formula & symmetry & system & method & heat of solution from its element [eV] \\
\hline
Sb & R-3m & dilute Mn solute & ML-r2SCAN+rVV10 & 0.63 \\